| formula | functional | unrelaxed separation energy per unit area [J m⁻²] |
|---|---|---|
| Re(10-10) contact to ML antimonene | ML-r2SCAN+rVV10 | 3.23 |
| monolayer MoSSe (Se side down) on ZrSiS | ML-r2SCAN+rVV10 | 0.30 |